Estimated by a model fitted to DFT

diamond cubic Si, interstitial Cl atom paired with a substitutional Pd dopant | ML-estimated DFT-HSE06 (remark: shallow levels aren't counted) | transition level above valence band (0/-1) 0.98 eV